ML estimates for materials that may not exist (not simulated directly)

GaN(10-10) covered by MoAl5 was studied in ML-DFT-r2SCAN, where its γ_int equals 0.53 J/m².
Within ML-DFT-r2SCAN, CdS(0001) covered by MoSi2 is found to have a γ_int of 1.60 J/m².
diamond(111) covered by PdPb2 was studied in ML-DFT-r2SCAN, where its γ_int equals 4.02 J/m².
Within ML-DFT-r2SCAN, Cu on InGaP2(001) is found to have a γ_int of 0.89 J/m².
Within ML-DFT-r2SCAN, CdS(0001) covered by Zr5Ge3 is found to have a γ_int of -0.83 J/m².
Within ML-DFT-r2SCAN, c-BN(001) covered by ScP is found to have a γ_int of 3.50 J/m².
Within ML-DFT-r2SCAN, PdIn on β-Ga2O3(001) is found to have a γ_int of 1.38 J/m².
ScZn on SiGe(001) was studied in ML-DFT-r2SCAN, where its γ_int equals -0.34 J/m².
ZnSe(110) covered by Sc3RuC4 was studied in ML-DFT-r2SCAN, where its γ_int equals -0.72 J/m².
Within ML-DFT-r2SCAN, ZnTe(110) covered by MoN is found to have a γ_int of -2.00 J/m².
Within ML-DFT-r2SCAN, La2Sn5 on AlGaN2(0001) is found to have a γ_int of 0.95 J/m².
Si(111) covered by Cu2Sb was studied in ML-DFT-r2SCAN, where its γ_int equals 0.51 J/m².
diamond(111) covered by ZrGe2 was studied in ML-DFT-r2SCAN, where its γ_int equals 2.72 J/m².
Within ML-DFT-r2SCAN, InAlP2(001) covered by Hf is found to have a γ_int of -0.99 J/m².
diamond(111) covered by LaPt5 was studied in ML-DFT-r2SCAN, where its γ_int equals 3.66 J/m².
GaN(000-1) covered by HfAl3 was studied in ML-DFT-r2SCAN, where its γ_int equals -0.44 J/m².
AlN(000-1) covered by YB2 was studied in ML-DFT-r2SCAN, where its γ_int equals 1.72 J/m².
Ga2AsP(110) covered by Zr2Ga was studied in ML-DFT-r2SCAN, where its γ_int equals -0.11 J/m².
ZnO(0001) covered by GdSi2 was studied in ML-DFT-r2SCAN, where its γ_int equals -3.61 J/m².
Within ML-DFT-r2SCAN, Y on AlGaN2(000-1) is found to have a γ_int of -2.04 J/m².
NbPt2 on Ga2AsSb(001) was studied in ML-DFT-r2SCAN, where its γ_int equals 0.80 J/m².
Within ML-DFT-r2SCAN, LaZn5 on 3C-SiC(001) is found to have a γ_int of 1.83 J/m².
Within ML-DFT-r2SCAN, YRh on SiGe(001) is found to have a γ_int of -0.25 J/m².
Within ML-DFT-r2SCAN, 4H-SiC(0001) covered by Nb2Se3 is found to have a γ_int of 2.09 J/m².